Estimated by a model fitted to DFT

ML-predicted r2SCAN+rVV10 run on GeO2(100) (P4_2/mnm) on a CuPN2(101) (I-42d) substrate finished: work of separation W_sep = 1.26 J/m2
ML-predicted r2SCAN+rVV10 run on Nb(110) on VSi2(11−21) (C40 structure) (remark: this method has passed no lab check, and failed one on pairs that react) finished: work of separation W_sep = 4.11 J/m2
ML-predicted r2SCAN+rVV10 run on Hf3Si2(110) (P4/mbm) on a TiSb2(110) (I4/mcm) substrate finished: work of separation W_sep = 3.07 J/m2
ML-predicted r2SCAN+rVV10 run on andalusite-type Al2SiO5(101) covered by Pd(111) (remark: this method failed a lab check: a work of adhesion's change between two substrates) finished: work of separation W_sep = 0.9 J/m2
ML-predicted r2SCAN+rVV10 run on ScSi(010) (Cmcm) on a TiTe2(0001) (P-3m1) substrate finished: work of separation W_sep = 1.26 J/m2
ML-predicted r2SCAN+rVV10 run on YSi2(11-20) (P6/mmm) on a MoTe2(001) (P2_1/m) substrate finished: work of separation W_sep = 0.55 J/m2
ML-predicted r2SCAN+rVV10 run on P-6m2 ZrTe(10-10) on P42/nmc Zn3P2(100) (remark: this method failed a lab check: work of separation) finished: work of separation W_sep = 0.58 J/m2
ML-predicted r2SCAN+rVV10 run on R-3c Al2O3(11-23) on Pna21 CdP2(100) finished: work of separation W_sep = 0.8 J/m2
ML-predicted r2SCAN+rVV10 run on Th(100) (Fm-3m) on a Zr3Ge(100) (P4_2/n) substrate finished: work of separation W_sep = 2.6 J/m2
ML-predicted r2SCAN+rVV10 run on PdAs2(100) (Pa-3) on a Cu2CdSiTe4(001) (I-42m) substrate (remark: this method failed a lab check: work of separation) finished: work of separation W_sep = 0.74 J/m2
ML-predicted r2SCAN+rVV10 run on calcite-type CaCO3(10−14) covered by W(110) (remark: this method failed a lab check: a work of adhesion's change between two substrates) finished: work of separation W_sep = 0.88 J/m2
ML-predicted r2SCAN+rVV10 run on KNbO3(010) (Amm2) on an AlInAs2(100) (P-4m2) [zincblende (110)] substrate finished: work of separation W_sep = 1.39 J/m2
ML-predicted r2SCAN+rVV10 run on PdCu3(100) (Pm-3m) on an Ag2BaS2(0001) (P-3m1) substrate (remark: this method failed a lab check: work of separation) finished: work of separation W_sep = 1.56 J/m2
ML-predicted r2SCAN+rVV10 run on zircon-type YVO4(100) covered by Cd(0001) (remark: this method failed a lab check: a work of adhesion's change between two substrates) finished: work of separation W_sep = 0.44 J/m2
ML-predicted r2SCAN+rVV10 run on Pt3Si(110) (C2/m) on an YMg(110) (Pm-3m) substrate finished: work of separation W_sep = 3.77 J/m2
ML-predicted r2SCAN+rVV10 run on Be(0001) on ZrO2(101) (tetragonal zirconia structure) (remark: this method failed a lab check: a work of adhesion's change between two substrates) finished: work of separation W_sep = 1.36 J/m2
ML-predicted r2SCAN+rVV10 run on Nb5Se4(100) (I4/m) on an YNi2(100) (Fd-3m) substrate finished: work of separation W_sep = 1.57 J/m2
ML-predicted r2SCAN+rVV10 run on CrB-type VB(101) covered by Ta(110) (remark: this method has passed no lab check, and failed one on pairs that react) finished: work of separation W_sep = 5.08 J/m2
ML-predicted r2SCAN+rVV10 run on TiTe2(0001) (P-3m1) on a TlI(001) (Cmcm) substrate (remark: this method failed a lab check: work of separation) finished: work of separation W_sep = 0.28 J/m2
ML-predicted r2SCAN+rVV10 run on Pnma GeSe(100) on Fm-3m CeO2(111) finished: work of separation W_sep = 0.64 J/m2
ML-predicted r2SCAN+rVV10 run on NiSi2(111) (Fm-3m) on a ScSe(100) (Fm-3m) substrate finished: work of separation W_sep = 1.58 J/m2
ML-predicted r2SCAN+rVV10 run on OsSb2(010) (Pnnm) on an AlN(10-10) (P6_3mc) substrate finished: work of separation W_sep = 1.27 J/m2
ML-predicted r2SCAN+rVV10 run on TiB(001) (Pnma) on a Pd2Ge(10-10) (P-62m) substrate finished: work of separation W_sep = 3.74 J/m2
ML-predicted r2SCAN+rVV10 run on Ti3AlC(111) (Pm-3m) on a TaNi3(100) (Pmmn) substrate finished: work of separation W_sep = 4.59 J/m2
ML-predicted r2SCAN+rVV10 run on Fm-3m Ir2P(111) on Pm-3m Pd3Sn(100) finished: work of separation W_sep = 3.4 J/m2
ML-predicted r2SCAN+rVV10 run on Zn(0001) on LaAlO3(11−20) (rhombohedral perovskite structure) (remark: this method failed a lab check: a work of adhesion's change between two substrates) finished: work of separation W_sep = 0.79 J/m2
ML-predicted r2SCAN+rVV10 run on Sn(100) (I4_1/amd) on a SrNiF6(11-20) (R-3m) substrate (remark: this method failed a lab check: work of separation) finished: work of separation W_sep = 1.5 J/m2
ML-predicted r2SCAN+rVV10 run on ZnS(110) (F-43m) on a MgSiN2(010) (Pna2_1) substrate finished: work of separation W_sep = 0.99 J/m2
ML-predicted r2SCAN+rVV10 run on Pnma TiSi(001) on P2/c ScNbO4(11-1) (remark: this method failed a lab check: work of separation) finished: work of separation W_sep = 1.71 J/m2
ML-predicted r2SCAN+rVV10 run on ScAl3(110) (Pm-3m) on a Pb2O3(10-1) (P2_1/c) substrate (remark: this method failed a lab check: work of separation) finished: work of separation W_sep = 4.36 J/m2